Estimated by a model fitted to DFT

Compound  Functional  Remark  Work of separation [J/m²]
R-3m GeSb2Te4(0001) on Fm-3m LiCl(100)  surrogate r2SCAN+rVV10  -  0.25
Sr-terminated strontium hafnate (010)/nickel monoaluminide (110) interface  surrogate r2SCAN+rVV10  this method failed a lab check: a work of adhesion's change between two substrates  1.09
ditellurium pentoxide (100) (P21) grown on strontium orthotitanate (001) (I4/mmm)  surrogate r2SCAN+rVV10  -  0.95
Nb2B3 (111) (Cmcm) grown on molybdenum disilicide (110) (I4/mmm)  surrogate r2SCAN+rVV10  -  3.4
CuAl (001) (C2/m) grown on nickel monoboride (110) (Cmcm)  surrogate r2SCAN+rVV10  -  3.31
Fd-3m Ge(100) on F-43m AlP(110)  surrogate r2SCAN+rVV10  -  1.39
dysprosium dihydride (111) (Fm-3m) grown on iridium (110) (Fm-3m)  surrogate r2SCAN+rVV10  -  3.77
Pt3Ge (101) (I4/mcm) grown on iron (110) (Im-3m)  surrogate r2SCAN+rVV10  -  4.09
Sr2In2O5 (100) (Ima2) grown on cesium chloride (100) (Pm-3m)  surrogate r2SCAN+rVV10  -  1.04
molybdenum dioxide (101) (P42/mnm) grown on HfW2 (110) (Fd-3m)  surrogate r2SCAN+rVV10  -  4.1
Ba2ZnAs2 (010) (Ibam) grown on InGaO3 (10-12) (P63/mmc)  surrogate r2SCAN+rVV10  -  1.09
LaRh (010) (Cmcm) grown on TiRe (110) (Pm-3m)  surrogate r2SCAN+rVV10  -  2.83
LaPd3 (110) (Pm-3m) grown on copper germanium telluride (010) (Imm2)  surrogate r2SCAN+rVV10  -  1.82
I4/mmm TiAl3(001) on R-3c PrAlO3(01-12)  surrogate r2SCAN+rVV10  this method failed a lab check: work of separation  1.74
Fm-3m TiN(100) on P21/m Pt6Si5(001)  surrogate r2SCAN+rVV10  -  1.85
SrNiF6 (11-20) (R-3m) grown on lithium orthotantalate (001) (C2/c)  surrogate r2SCAN+rVV10  -  0.86
Fm-3m Au(100) on Pbcn CaB2O4(001)  surrogate r2SCAN+rVV10  this method failed a lab check: work of separation  0.53
trichromium silicide (111) (Pm-3n) grown on rubidium chloride (100) (Fm-3m)  surrogate r2SCAN+rVV10  this method failed a lab check: work of separation  0.58
Fm-3m NaI(110) on P42/mnm MgF2(110)  surrogate r2SCAN+rVV10  -  0.73
BaNb4O6 (001) (P4/mmm) grown on ditantalum boride (211) (I4/mcm)  surrogate r2SCAN+rVV10  -  2.27
gallium antimonide (110) (F-43m) grown on indium phosphide (100) (F-43m)  surrogate r2SCAN+rVV10  -  1.09
SrPd2 (100) (Fd-3m) grown on zinc germanium phosphide (100) (I-42d)  surrogate r2SCAN+rVV10  this method failed a lab check: work of separation  2.66
I41md TaP(101) on R-3m Sr2NI(10-14)  surrogate r2SCAN+rVV10  this method failed a lab check: work of separation  1
ThNi2 (10-11) (P6/mmm) grown on Ag3Sn (001) (Pmmn)  surrogate r2SCAN+rVV10  -  2.12
erbium arsenide (100) (Fm-3m) grown on zinc diphosphide (001) (P43212)  surrogate r2SCAN+rVV10  this method failed a lab check: work of separation  0.75
dimolybdenum boride (101) (I4/mcm) grown on Ca4As2O (001) (I4/mmm)  surrogate r2SCAN+rVV10  this method failed a lab check: work of separation  1.78
zirconium tritelluride (10-1) (P21/m) grown on silver aluminum telluride (101) (I-42d)  surrogate r2SCAN+rVV10  this method failed a lab check: work of separation  0.41
YMg (110) (Pm-3m) grown on Cu3Au (110) (Pm-3m)  surrogate r2SCAN+rVV10  -  3.24
magnesium fluoride (110) (P42/mnm) grown on silver gallium selenide (101) (I-42d)  surrogate r2SCAN+rVV10  -  0.48
NbRh3 (110) (Pm-3m) grown on gallium selenide (0001) (P-6m2)  surrogate r2SCAN+rVV10  this method failed a lab check: work of separation  1.36
copper indium oxide (01-12) (R-3m) grown on HfPdSn (110) (F-43m)  surrogate r2SCAN+rVV10  -  2.42
Mo3Al2C (110) (P4132) grown on Nb2B3 (010) (Cmcm)  surrogate r2SCAN+rVV10  -  4.58